Surrogate-model predictions

bixbyite indium(III) oxide [#206], Va$_{\mathrm{In}}$-O$_{\mathrm{i}}$ pair / estimated HSE (remark: shallow levels aren't counted) / charge-state transition level (0/-) under the CBM 0.56 eV
zincblende indium phosphide, As$_{\mathrm{In}}$-Si$_{\mathrm{P}}$ pair / ML-HSE (remark: shallow levels aren't counted) / charge-state transition level (0/-) under the CBM 0.17 eV
silicon-I, C$_{\mathrm{i}}$-Cu$_{\mathrm{i}}$ pair / ML-estimated HSE (remark: shallow levels aren't counted) / donor ionization energy (+/0) 0.69 eV
wurtzite gallium nitride, P$_{\mathrm{Ga}}$-Mn$_{\mathrm{i}}$ pair / estimated HSE (remark: shallow levels aren't counted) / charge-state transition level (3+/2+) under the CBM 2 eV
rutile GeO2 [P42/mnm], Mg on Ge's site next to Si on Ge's site / ML-HSE (remark: shallow levels aren't counted) / charge-state transition level (0/-) under the CBM 2.83 eV
hexagonal boron nitride, Al$_{\mathrm{B}}$-Mo$_{\mathrm{B}}$ pair / estimated HSE (remark: shallow levels aren't counted) / donor ionization energy (+/0) 2.35 eV
3C-silicon carbide, Sn$_{\mathrm{C}}$-F$_{\mathrm{i}}$ pair / ML-predicted HSE (remark: shallow levels aren't counted) / charge-state transition level (0/-) under the CBM 0.9 eV
cubic Y2O3 [Ia-3], La on Y's site next to Si on Y's site / ML-HSE (remark: shallow levels aren't counted) / charge-state transition level (2+/+) under the CBM 4.98 eV
corundum (aluminum oxide), Sn$_{\mathrm{Al}}$-K$_{\mathrm{i}}$ pair / surrogate HSE (remark: shallow levels aren't counted) / charge-state transition level (0/2-) under the CBM 0.5 eV
monoclinic ZrO2 [P21/c], S on O's site next to interstitial F / ML-estimated HSE (remark: shallow levels aren't counted) / charge-state transition level (6+/5+) under the CBM 4.88 eV
rhombohedral LaAlO3 [R-3c], C on Al's site next to Re on Al's site / ML-estimated HSE (remark: shallow levels aren't counted) / charge-state transition level (5+/4+) under the CBM 3.39 eV
zincblende gallium arsenide, Ga$_{\mathrm{As}}$-F$_{\mathrm{i}}$ pair / ML-estimated HSE (remark: shallow levels aren't counted) / charge-state transition level (-/2-) under the CBM 0.22 eV
rutile SnO2 [P42/mnm], La on Sn's site next to interstitial N / estimated HSE (remark: shallow levels aren't counted) / charge-state transition level (2+/+) under the CBM 1.98 eV
alpha-quartz silica [#154], Nb$_{\mathrm{Si}}$-Va$_{\mathrm{O}}$ pair / ML-estimated HSE (remark: shallow levels aren't counted) / donor ionization energy (+/0) 3.45 eV